| Formula | Symmetry | Case | Method | Remark | Result |
|---|---|---|---|---|---|
| trigonal Cu2Sc3SiTe4 | P-3m1 | - | ML-r²SCAN+D4 | - | estimated band gap 0.00 eV |
| diamond (001) covered by GdSi | - | - | ML-DFT-r2SCAN | - | specific interfacial energy 3.85 J/m^2 |
| Cu2O (110) [Pn-3m] with a GaBO3 (10-14) [R-3c] overlayer | - | - | ML-r²SCAN+rVV10 with HSE06 band edges | - | valence band offset (GaBO3 relative to Cu2O) -3.92 eV |
| CuAl (10-1) [C2/m]/GeSb2Te4 (0001) [R-3m] interface | - | - | ML-r²SCAN+rVV10 | this method failed a lab check | ideal work of separation 0.87 J/m^2 |
| trigonal AcLi3P2 | P-3m1 | - | ML-r²SCAN and r²SCAN+rVV10 | - | static k value 23.6 |
| Ra2CuS2F | R-3m | (10-14) surface | ML-r²SCAN+U+rVV10 | - | valence band maximum below the vacuum level 3.62 eV |
| monoclinic W5Mo5Ga4O24(20-1) | C2/m | - | ML-DFT-r2SCAN | - | γ_surf 1.20 J/m^2 |
| TiNbTe4 | C2/m | (100) surface | ML-r²SCAN+rVV10 | - | workfunction 4.89 eV |
| In0.5625Ga0.4375P/In0.1875Al0.8125As on InAs(001) | - | - | ML-HSE06 + spin-orbit coupling | this method failed a lab check | conduction band offset (In0.1875Al0.8125As relative to In0.5625Ga0.4375P) 0.41 eV |
| monoclinic Ga6Cd4Ba | C2/m | - | ML-DFT-r2SCAN | - | incompressibility 51.2 GPa |
| tetragonal Zn5RhNi4(112) | P4/mmm | - | ML-DFT-r2SCAN | - | γ_surf 1.81 J/m^2 |
| HfO2 with a CoIn metal gate | - | - | ML-DFT-r2SCAN | a learned potential made the glass | W_sep (unrelaxed) 0.45 J/m^2 |
| CdZnTe2 (110) covered by Cu2Sb | - | - | ML-r²SCAN with HSE06 band edges | this method failed a lab check | Schottky barrier height for electrons 0.72 eV |
| film of Cu (001) on scheelite-type BaWO4 (001) | - | - | ML-r²SCAN+rVV10 | this method failed a lab check | ideal work of separation 0.63 J/m^2 |
| junction between KTaO3 and K0.5Na0.5Ta0.25Nb0.75O3 on K0.5Ag0.5NbO3(001) | - | - | an ML model of a dielectric-dependent hybrid + spin-orbit coupling | this method failed a lab check | conduction band offset (K0.5Na0.5Ta0.25Nb0.75O3 relative to KTaO3) -0.47 eV |
| amorphous Si0.54Ta0.46O2.23 | - | - | ML-r²SCAN with HSE06's shift | a learned potential made the glass; this method failed a lab check | estimated optical gap E_opt from Tauc extrapolation 5.13 eV |